- Nb4AlCu2 (I4/mcm): ML-r²SCAN smallest eigenvalue of the unscreened plasma frequency tensor 2.59 eV
- Li(BrO2)F2 (Cmcm): ML-r²SCAN + spin-orbit coupling valence-band spin-splitting coefficient α 0.0000 eV Å
- BaPdTe (I41md): ML-r²SCAN+rVV10 and r²SCAN maximum longitudinal piezoelectric coefficient d33* 5.9 pC/N
- Ba2Fe3O6 (Imm2, No. 44): ML-HSE06 volume 14.3 A^3/atom
- HfVInC (P6_3mc, No. 186): ML-r²SCAN interband ε2 at 0.75 eV 34.9
- Sc8CoIn3 (P6_3mc, No. 186): ML-r²SCAN (remark: probably metallic, and in good metals electrons carry most of the heat) κ_min 0.791 W/(m·K)
- NiPdP (P4/nmm, No. 129): ML-r²SCAN intensity reflection coefficient at 550 nm 43.0 %
- ScAsO3 (Pnma, No. 62): ML-r²SCAN+rVV10 Poisson coefficient 0.274
- RbAuI2Br2 (P2_1/c, No. 14): ML-r²SCAN + spin-orbit coupling spin-splitting strength α in the conduction band 0.0000 eV Å
- Eu2Cd4Co3O15 (Cmcm, No. 63): ML-r²SCAN+U+rVV10 lowest energy among non-FM spin configurations, referenced to FM -3 meV per magnetic atom
- MoSeO (P63mc), at 300 K: ML-r²SCAN+rVV10 percentage share of four-phonon interactions in the scattering of heat-conducting phonons 2.13
- ZnGeSbAs (Cc, No. 9): ML-r²SCAN+rVV10 DOS effective mass md* of the conduction band 0.061 m_e